Neural-network predictions (not simulated directly):

ML-r2SCAN+U gives orthorhombic Dy2TiO5 a shear modulus of 75 GPa.
ML-r2SCAN+rVV10 with HSE06 band edges predicts that Rh(001) on top of Ta2O5(100) (B-type pentoxide type) has an electron barrier of 1.36 eV.
ML-hybrid DFT (HSE06) predicts that cubic CaF2 has an electronic permittivity of 2.15.
ML-r2SCAN and HSE06 gives Ca2DyRuO6 (P21/c) a static dielectric constant of 23.2.
ML-r2SCAN+rVV10 predicts that a film of ScVO4(101) (I41/amd) on Si(110) (Fd-3m), fit 2 (remark: this method failed a lab check) has a work of separation of 1.04 J/m².
ML-DFT (r2SCAN) predicts that MgHf2ZrN (P4/mmm, #123) has a formation energy of -0.74 eV per atom.
ML-r2SCAN with HSE06's shift gives a-Ga–Si–Te–Se (12 at.% Ga, 38 at.% Si, 31 at.% Te and 19 at.% Se) (remark: a learned potential made the glass; this method failed a lab check) a predicted Tauc gap of 1.36 eV.
ML-DFT (r2SCAN) predicts that crystalline Mo3Ti on amorphous HfO2 with 7 O/nm² between them (remark: a learned potential made the glass) has a unrelaxed work of separation of 2.94 J/m².